BiGa2S4 (space group P4/nnc), P_S defect, under the most favorable growth conditions for the defect | ML-r2SCAN with HSE06 band edges (remark: further charges may be stable) | charge-state +1 formation energy (EF at the VB maximum) 0.97 eV
GaS (space group P-6m2), F on S's site, in the growth that favours it most | ML-r2SCAN+rVV10 with HSE06 band edges (remark: further charges may be stable) | charge-state +1 formation energy (EF at the VB maximum) 0.57 eV